Surrogate-model predictions

ML-predicted HSE06 run on alpha-quartz SiO2 (space group P3221), As-on-Si substitution with an extra K atom between lattice sites as its nearest neighbour finished: binding energy (positive if they attract) (As_Si(+1) + K_i(+1) → As_Si–K_i(+2)) = -1.13 eV
estimated r2SCAN run on rhombohedral YOF, Pd interstitial in the +2 charge state finished: rate-limiting migration barrier = 2.1 eV
ML-estimated HSE06 run on In0.5Ga0.5As, with In and Ga in alternate (001) planes (the real alloy is mostly random), complex of a Cu atom occupying a Ga site and a S_As substitution finished: stabilization energy of the pair in Cu_Ga(-2) + S_As(+1) → Cu_Ga–S_As(-1) = 0.9 eV
estimated r2SCAN run on SiC (space group F-43m), P migration by the interstitial mechanism, 3C, charge +1 finished: migration enthalpy = 1.94 eV
ML-predicted HSE06 run on ZnO (space group P63mc), Mo migration by the interstitial mechanism, wurtzite, charge +4 finished: long-range migration barrier = 1.35 eV
estimated HSE06 run on wurtzite GaN, nearest-neighbour pair of substitutional Zn on the Ga site and one Cr atom in an interstitial position finished: binding energy of the neutral pair = 3.43 eV
ML-estimated HSE06 run on SiGe, ordered as zinc blende (the real alloy is random), 1NN complex of a single In atom replacing Si with one Sb atom in place of a host Si atom finished: energy released by the reaction In_Si(-1) + Sb_Si(+1) → In_Si–Sb_Si(0) = 0.2 eV
ML-predicted HSE06 run on A-type La2O3, interstitial Cu atom with Y substituting for La as its nearest neighbour (remark: shallow levels aren't counted) finished: transition level below conduction band (+1/-1) = 0.78 eV
surrogate HSE06 run on monoclinic Ga2O3, C substituting for Ga next to a Ga interstitial finished: energy gain upon C_Ga(+1) + Ga_i(+1) → C_Ga–Ga_i(+2) = 2.61 eV
ML-HSE06 run on rutile TiO2 (space group P42/mnm), Cl_i-Na_i pair finished: stabilization energy of the pair in Cl_i(+1) + Na_i(+1) → Cl_i–Na_i(+2) = 0.14 eV
ML-estimated HSE06 run on monoclinic HfO2, interstitial N atom immediately neighbouring the Fe interstitial (remark: shallow levels aren't counted) finished: ε(+3/+2) − E_V = 1.83 eV
ML-estimated HSE06 run on zinc-blende InP, B on the In site paired with a vacant P site finished: association energy for B_In(0) + v_P(+3) → B_In–v_P(+3) = 0.45 eV
ML-HSE06 run on fluorite CaF2, complex of Nb in place of one Ca atom and a P atom occupying a F site (remark: shallow levels aren't counted) finished: E(+7/+5) − E_VBM = 2.26 eV
surrogate r2SCAN run on LaAlO3 (space group R-3c), interstitial As diffusion, rhombohedral, charge +5 finished: hopping barrier for long-range diffusion = 2.69 eV
ML-predicted HSE06 run on θ-Al2O3, Fe on Al's site next to S on O's site (remark: shallow levels aren't counted) finished: 0/-1 level relative to the VBM = 3.88 eV
ML-estimated HSE06 run on HfSiO4 (space group I41/amd), Ta atom at an interstitial site carrying total charge +4, zircon-type finished: long-range migration barrier = 0.94 eV